Task: estimate the ML-DFT-r2SCAN result for TiSnRa2O6 [Pm, no. 6] (for T = 300 K).
Answer: isotopically pure κ_ph 5.0 W/m-K

Q: What does ML-r²SCAN+rVV10 give for Ba4MgCd2Pt8S15 [C2/c] (remark: without LO-TO splitting)?
A: The maximum zone-center phonon frequency (no LO-TO splitting) is 415 cm-1.

Task: estimate the ML-r²SCAN with HSE06's shift result for HfO2-La2O3-SiO2 glass (molar ratio 84.8:8.7:6.5) (remark: a learned potential made the glass; this method failed a lab check).
Answer: predicted Tauc gap 5.57 eV

Task: estimate the ML-DFT-r2SCAN result for Au2Ca5Ge [I4/mcm, no. 140].
Answer: bulk modulus B 40.5 GPa

Q: What does ML-BEEF-vdW, on RPBE's structures give for a Sc6CP2(1 3 1) slab [C2/m, no. 12]?
A: The energy of adsorption E_ad of hydrogen at the BEEF-vdW level is -1.11 eV.

Q: What does ML-DFT-r2SCAN give for Ni3Fe on a-HfSiO4 (remark: a learned potential made the glass; this method failed a lab check)?
A: The effective workfunction Φ_eff is 4.50 eV.

Q: What does ML-DFT-r2SCAN give for Ca solute in Cu at 850 K?
A: The GB segregation free energy is -1.33 eV.

Task: estimate the ML-r²SCAN with HSE06's shift result for Al2O3–WO3–Bi2O3 glass (53.7 mol% Al2O3, 37.4 mol% WO3, 8.9 mol% Bi2O3) (remark: a learned potential made the glass; this method failed a lab check).
Answer: predicted Tauc gap 4.21 eV

Q: What does ML-r²SCAN+rVV10 give for LaH2Cl [R-3m]?
A: The hole eff. mass is 0.67 m_0.

Task: estimate the ML-r²SCAN+rVV10 with HSE06 band edges result for ML BiOBr/Ti2CCl2 (remark: this method failed a lab check).
Answer: n-type SBH -0.09 eV

Task: estimate the ML-DFT-r2SCAN result for Hf3Ru on a-HfO2, interfacial oxygen 4.5 nm⁻² (remark: a learned potential made the glass; this method failed a lab check).
Answer: effective workfunction Φ_eff 3.55 eV

Q: What does ML-r²SCAN with hybrid band edges give for the interface between a-Ga0.6Ta0.4O1.9 and 4H-SiC (remark: a learned potential made the glass; this method failed a lab check)?
A: The conduction-edge offset (Ga0.6Ta0.4O1.9 relative to 4H-SiC) is 0.30 eV.

Task: estimate the ML-DFT-r2SCAN result for a neutral vanadium vacancy in RhW3V4 [Pmmm, no. 47] (in the vanadium-rich limit).
Answer: defect formation energy 3.28 eV

Task: estimate the ML-r²SCAN+rVV10 result for B(10-11) (R-3m)/Sb2Te3(0001) (R-3m) (remark: this method failed a lab check).
Answer: work of separation per unit area 1.37 J m⁻²

Q: What does ML-DFT-r2SCAN give for Sn4TiBa [P4/mcc, no. 124]?
A: The shear modulus G is 25.3 GPa.

Task: estimate the ML-r²SCAN+rVV10 with HSE06 band edges result for ML PtTe2/AuAl2(111) (remark: this method failed a lab check).
Answer: n-type SBH 0.79 eV

Task: estimate the ML-DFT-r2SCAN result for Au4Ta3 [R-3, no. 148].
Answer: predicted bandgap energy 0.00 eV

Task: estimate the ML-r²SCAN+rVV10 result for a MoCaS4(0 0 1) slab [I4_1/a, no. 88].
Answer: E_vac − E_VBM 6.48 eV

Task: estimate the ML-r²SCAN+rVV10 result for 2L-As2O3 (remark: this method failed a lab check).
Answer: separation energy per unit area 0.285 J m⁻²

Q: What does ML-DFT (LDA) give for Ti3AlN5 [P3m1, no. 156]?
A: The shear modulus G is 117 GPa.

Task: estimate the ML-r²SCAN+rVV10 with HSE06 band edges result for P63/mmc Tl(0001) on Fd-3m Mg2GeO4(110), fit 2 (remark: this method failed a lab check).
Answer: n-type SBH 1.83 eV

Task: estimate the ML-r²SCAN+rVV10 result for BaBeTi2O6 [R3m].
Answer: heat of formation -3.28 eV atom⁻¹

Task: estimate the ML-DFT-r2SCAN result for Hf2TeO6 [C2/c, no. 15].
Answer: isotopically pure average lattice thermal conductivity at room temperature (r2SCAN, BTE) 4.8 W/m-K

Q: What does ML-DFT-r2SCAN give for a neutral Mn vacancy in Mn3Zn2Si [P-3m1] (Mn-rich)?
A: The defect formation energy is 0.72 eV.

Q: What does ML-DFT-r2SCAN give for La3O4At [P4/mmm, no. 123]?
A: The bulk modulus B is 59 GPa.

Q: What does ML-r²SCAN+rVV10 give for monolayer MoTe2 on Pt(110)?
A: The unrelaxed work of separation W_sep is 1.77 J m⁻².

Task: estimate the ML-DFT-r2SCAN result for a (1 0 2)-oriented surface of Rb2S (rubidium sulfide) [Cmcm, no. 63] (from the bulk band edges).
Answer: E_vac − E_VBM 2.94 eV

Task: estimate the ML-r²SCAN with HSE06 band edges result for the ZnS(110)/Pd3Sn interface (remark: this method failed a lab check).
Answer: n-type SBH 1.65 eV

Task: estimate the ML model of the study of adsorption in HSE06+D4 (starting from r²SCAN+rVV10's structures) result for an InAuTe2(1 1 0) slab [P4_2/mbc, no. 135].
Answer: S* adsorption energy ΔE_ads (hybrid DFT, HSE06+D4) 0.46 eV

Task: estimate the ML-r²SCAN+rVV10 result for Lu0.83Ge0.17O1.32N0.18 glass (remark: a learned potential made the glass).
Answer: volumetric mass density 8.65 g/cm^3

Q: What does ML-DFT-r2SCAN give for In2PdMg6 [P-62m, no. 189]?
A: The predicted bandgap energy is 0.00 eV.

Q: What does an ML model of a dielectric-dependent hybrid + SOC give for the CaTi0.75Sn0.25O3/Sr0.5Ba0.5ZrO3 heterojunction, strained to SrZrO3 (001) (remark: this method failed a lab check)?
A: The valence band step from Ba0.5Sr0.5ZrO3 to CaSn0.25Ti0.75O3 is 0.46 eV.